Surrogate-model predictions

Pnnm NiSb2(010) on C2/m Nb6C5(11-1)
functional: estimated r2SCAN+rVV10
ideal work of separation: 2.27 J/m^2

R-3m AgInO2 (01-12)/Pm-3m BaSnO3 (100)
functional: estimated r2SCAN+rVV10
ideal work of separation: 1.23 J/m^2

I-42d AgInSe2 (101)/R-3m GeSb2Te4 (0001)
functional: estimated r2SCAN+rVV10
ideal work of separation: 0.27 J/m^2

Ce (001)/rock salt-type NaF (001) interface
functional: estimated r2SCAN+rVV10
remark: this method failed a lab check: a work of adhesion's change between two substrates
ideal work of separation: 0.51 J/m^2

Sr (001)/zircon-type YPO4 (100) interface
functional: estimated r2SCAN+rVV10
remark: this method failed a lab check: a work of adhesion's change between two substrates
ideal work of separation: 0.76 J/m^2

P63/mmc Ti3SiC2 (0001)/Pm-3m LaZn (110)
functional: estimated r2SCAN+rVV10
ideal work of separation: 3.02 J/m^2

P6/mmm NbAu2 (11-20)/Pnma NiGe (101)
functional: estimated r2SCAN+rVV10
ideal work of separation: 3.34 J/m^2

P63/mcm Zr5Si3 (0001)/P63/mmc Nd (0001)
functional: estimated r2SCAN+rVV10
ideal work of separation: 2.56 J/m^2

Pm-3m Cu3Au(111) on C2/m ZnV2O6(10-1)
functional: estimated r2SCAN+rVV10
remark: this method failed a lab check: work of separation
ideal work of separation: 0.87 J/m^2

P-3m1 Ti2O (10-10)/Pnma PdGe (011)
functional: estimated r2SCAN+rVV10
ideal work of separation: 3.38 J/m^2

Fm-3m Ir2P(111) on P-1 Bi4O7(100)
functional: estimated r2SCAN+rVV10
remark: this method failed a lab check: work of separation
ideal work of separation: 1.62 J/m^2

Pa-3 SrN2O6 (110)/I-42m Cu2HgGeS4 (110)
functional: estimated r2SCAN+rVV10
ideal work of separation: 0.33 J/m^2

Cd (0001)/fluorite-type BaF2 (111) interface
functional: estimated r2SCAN+rVV10
remark: this method failed a lab check: a work of adhesion's change between two substrates
ideal work of separation: 0.39 J/m^2

Pmmn RuB2 (100)/P6/mmm NbAu2 (10-10)
functional: estimated r2SCAN+rVV10
ideal work of separation: 5.22 J/m^2

P63/mcm Y5Ge3 (0001)/Fm-3m GeTe (111)
functional: estimated r2SCAN+rVV10
remark: this method failed a lab check: work of separation
ideal work of separation: 2.3 J/m^2

P4/mmm TiAlN2(001) [rock salt (100)] on P4/nmm ZrS(001)
functional: estimated r2SCAN+rVV10
ideal work of separation: 1.22 J/m^2